Estimated by a model fitted to DFT

## silicon, palladium in place of one silicon atom next to an extra, interstitial cobalt atom
estimated HSE06 results
neutral complex dissociation energy: 1.2 eV